Estimates for ideal, clean interfaces

Within estimated r2SCAN+rVV10, Ba(110) bonded to HfGeO₄(001) (scheelite structure) (remark: this method failed a lab check: a work of adhesion's change between two substrates) is found to have a work of separation of 2.53 J/m². α-W(110) deposited on orthorhombic YGe₃(021) was studied in estimated r2SCAN+rVV10, where its work of separation equals 3.46 J/m². Within estimated r2SCAN+rVV10, Pd(111) on PtSi(111) (MnP structure) (remark: this method has passed no lab check, and failed one on pairs that react) is found to have a work of separation of 3.51 J/m². P-6m2 WN(0001) on P6222 TaGe2(10-11) was studied in estimated r2SCAN+rVV10, where its work of separation equals 4.53 J/m².